# Values estimated by a neural network for materials that may not exist (not calculations)

Calculations on amorphous Si69N23Ti8 oxide with ML-r2SCAN+rVV10 (remark: a learned potential made the glass) yield a Young's modulus of elasticity of 66 GPa.
With ML-r2SCAN with hybrid band edges, we obtain for amorphous Hf0.9Ti0.1O2 on GaN (remark: a learned potential made the glass; this method failed a lab check) a conduction-band offset ΔEc (Hf0.9Ti0.1O2 minus GaN) of 1.55 eV.
With ML-DFT (r2SCAN), we obtain for glassy Zr72Mg14Si14 (remark: a learned potential made the glass; the modulus is about 15% above a fully relaxed glass's) a Young's modulus of elasticity of 85 GPa.
Calculations on PtAuTeO6 (space group C2/c) with ML-hybrid DFT (HSE06) yield an estimated energy band gap of 1.42 eV.
With ML-r2SCAN+rVV10 with HSE06 band edges, we obtain for R-3 ZnGeO3(0001) on R-3m Ca2Pt3O8(0001) a valence band discontinuity ΔEv (positive if higher in ZnGeO3) of -1.59 eV.
Calculations on a TaO2(100) [P42/mnm]/CaSe(100) [Fm-3m] stack, fit 2 with ML-r2SCAN+rVV10 (remark: this method failed a lab check) yield a work of separation per unit area of 0.63 J/m^2.
Calculations on amorphous Ta0.6Ga0.4O2.1 on 4H-SiC with ML-r2SCAN with hybrid band edges (remark: a learned potential made the glass; this method failed a lab check) yield a conduction-band offset ΔEc (Ta0.6Ga0.4O2.1 minus 4H-SiC) of 0.49 eV.
With ML-DFT (r2SCAN), we obtain for Mo8P5/InP(110) a γ_int of 1.20 J/m^2.
With ML-r2SCAN+rVV10, we obtain for HgAgSr2Cl8 (space group C2/c) an effective mass of electrons of 13.1 mₑ.
With ML-DFT (r2SCAN), we obtain for the (Dy_Sb + Sb_Dy) defect complex in DySb3Se6 (space group P21/m) (charge: 0) an energy cost of swapping two nearby atoms of 0.12 eV.
Calculations on WCd16Si15N32 (space group P1) with ML-DFT (r2SCAN) yield a bulk modulus B of 184 GPa.
With ML-HSE06 + spin-orbit coupling, we obtain for a Si/SiGe (21.875% Ge) heterostructure, strained to In0.75Ga0.25P (110) (remark: this method failed a lab check) a valence band discontinuity ΔEv (positive if higher in Si) of -0.11 eV.
Calculations on Cu3Ni2Hf2 (space group C2/m) with ML-DFT (r2SCAN) yield a formation enthalpy of -0.29 eV atom⁻¹.
Calculations on PaMn2Li3Te6 (space group C2/m) with ML-DFT (r2SCAN) yield an estimated energy band gap of 0.77 eV.
With ML-hybrid DFT (HSE06), we obtain for the (010) C2H5LiO2 surface (space group Pbca) (from the bulk band edges) an IP of 6.88 eV.
With ML-r2SCAN+rVV10, we obtain for 47.9SrO–19.8B2O3–32.3GeO2 glass (mol%) (remark: a learned potential made the glass) a Young's modulus of elasticity of 53 GPa.
With ML-hybrid DFT (HSE06), we obtain for CdAg2Li (space group Pmmn) an estimated energy band gap of 0.00 eV.
Calculations on the single-layer BiOCl/Zr(0001) interface with ML-r2SCAN+rVV10 yield a work of adhesion W_adh for rigid separation of 4.88 J/m^2.
With an ML model of the study of adsorption in HSE06 (starting from r2SCAN+rVV10's structures), we obtain for the (302) surface of AlGaO3 (space group Pcca) an adsorption energy E_ads of CO calculated with the HSE06 hybrid functional of -0.52 eV.
With ML-r2SCAN with HSE06 band edges, we obtain for YGa2/InP(001) (remark: this method failed a lab check) an n-SBH of 0.15 eV.
Calculations on a Te-on-Zn antisite in Zn4TeSe3 (space group R3m) with ML-hybrid DFT (HSE06) (remark: further charges may be stable) yield a (+/0) charge transition level above the VBM of 0.17 eV.
With ML-hybrid DFT (HSE06), we obtain for IrLi2Na2O4 (space group C2/m) an estimated energy band gap of 1.44 eV.
Calculations on Ir3CoFe (space group Cmcm) with ML-DFT (r2SCAN) yield a ħω_p of 3.60 eV.
Calculations on NpAg7Te5S (space group Cm) with ML-r2SCAN+rVV10 yield a ħω_p of 1.35 eV.
With ML-r2SCAN+rVV10, we obtain for GaBi3Te6 (space group Cmc21) a hole effective mass of 0.55 mₑ.
With ML-r2SCAN+rVV10, we obtain for a LaCd(111) [Pm-3m]/YB6(111) [Pm-3m] stack (remark: this method failed a lab check) a work of separation per unit area of 1.92 J/m^2.
With ML-DFT (r2SCAN), we obtain for ZrBaF6 (space group Fm-3m) an effective mass of electrons of 2.9 mₑ.
Calculations on amorphous Ga64Ta36 oxide with ML-hybrid DFT (HSE06) (remark: a learned potential made the glass) yield an estimated band gap including tail states of 4.68 eV.
With ML-DFT (r2SCAN), we obtain for TiRb2HF7 (space group P21/m) a high-frequency dielectric constant ε∞ of 2.03.
With ML-DFT (r2SCAN), we obtain for the (001) surface of CoSi3P3 (space group P21) a surface energy of 1.33 J/m^2.
Calculations on VKCsS3 (space group C2/m) with ML-DFT (r2SCAN) yield a rigidity modulus of 8.9 GPa.
Calculations on Rb2ZnO2 (space group Ibam) with ML-r2SCAN+rVV10 yield a rigidity modulus of 12.7 GPa.